Estimated by a model fitted to DFT

{"formula": "monoclinic HfO2", "sg": "P21/c", "case": "Ba substituting for Hf next to Na occupying one Hf site", "xc": "estimated HSE06", "remark": "shallow levels aren't counted", "E(-3/-5) − E_VBM [eV]": 2.68}